Surrogate-model predictions

With ML-r2SCAN+rVV10, we obtain for Fm-3m Au(110) on P63/mmc Ti(0001) a work of separation of 4.12 J/m².
With ML-r2SCAN+rVV10, we obtain for Re(10-11) with a Ti2O(01-11) overlayer a work of separation of 4.46 J/m².
With ML-r2SCAN+rVV10, we obtain for Pm-3n Mo3Si(100) on P63/mmc Os(0001) a work of separation of 5.02 J/m².
Calculations on Sc3InN(110) with a TiSi2(010) [Cmcm] overlayer with ML-r2SCAN+rVV10 yield a work of separation of 2.58 J/m².
Calculations on CuTe(001) with a LaZn(110) overlayer with ML-r2SCAN+rVV10 yield a work of separation of 1.39 J/m².
With ML-r2SCAN+rVV10, we obtain for LiGa(111) with a TiRe(110) overlayer a work of separation of 2.69 J/m².
Calculations on P6/mmm ZrB2(10-11) on P6/mmm TaB2(0001) with ML-r2SCAN+rVV10 yield a work of separation of 4.51 J/m².
With ML-r2SCAN+rVV10, we obtain for Co2MnGa(100) with a W2B(211) overlayer a work of separation of 5.35 J/m².
Calculations on polar orthorhombic ZrO2(100) with a SrSb2O6(10-12) overlayer with ML-r2SCAN+rVV10 yield a work of separation of 1.61 J/m².
With ML-r2SCAN+rVV10, we obtain for Ag2O3(010) with a Mo3Ge(100) overlayer (remark: this method failed a lab check: work of separation) a work of separation of 7.55 J/m².
Calculations on Fd-3m LaPt2(111) on R-3m RbHoSe2(10-14) with ML-r2SCAN+rVV10 (remark: this method failed a lab check: work of separation) yield a work of separation of 1.25 J/m².
With ML-r2SCAN+rVV10, we obtain for R-3c Ni3C(11-23) on I4/m Nb5Te4(100) a work of separation of 1.7 J/m².
Calculations on rhombohedral MoS2(0001) with a PbS(100) overlayer with ML-r2SCAN+rVV10 yield a work of separation of 0.38 J/m².
Calculations on Pnnm NiSb2(010) on P-6m2 ZrTe(10-11) with ML-r2SCAN+rVV10 yield a work of separation of 2.1 J/m².
With ML-r2SCAN+rVV10, we obtain for CaF2(110) with a ZnV2O6(001) overlayer a work of separation of 0.4 J/m².
With ML-r2SCAN+rVV10, we obtain for InS(010) with an IrO2(101) overlayer (remark: this method failed a lab check: work of separation) a work of separation of 2.04 J/m².
With ML-r2SCAN+rVV10, we obtain for Co2B(110) with a NiAs(10-10) overlayer a work of separation of 3.43 J/m².
With ML-r2SCAN+rVV10, we obtain for B6O(01-12) with a LaCuO3(11-20) overlayer (remark: this method failed a lab check: work of separation) a work of separation of 3.91 J/m².
With ML-r2SCAN+rVV10, we obtain for Pb3O4(100) with a PdGa(110) overlayer (remark: this method failed a lab check: work of separation) a work of separation of 1.47 J/m².
With ML-r2SCAN+rVV10, we obtain for Nb3Te(110) with a ZrW2(110) overlayer a work of separation of 7 J/m².
Calculations on SmRh(110) with a Pt3Si(10-1) overlayer with ML-r2SCAN+rVV10 yield a work of separation of 3.22 J/m².
With ML-r2SCAN+rVV10, we obtain for the Be(0001)/TiO2(101) (anatase type) interface (remark: this method failed a lab check: a work of adhesion's change between two substrates) a work of separation of 0.9 J/m².
Calculations on Fm-3m Ni(100) on P63/mcm Zr5Al3C(10-10) with ML-r2SCAN+rVV10 yield a work of separation of 4.28 J/m².
Calculations on SrAs(10-10) with a BiSe2(100) overlayer with ML-r2SCAN+rVV10 yield a work of separation of 1.22 J/m².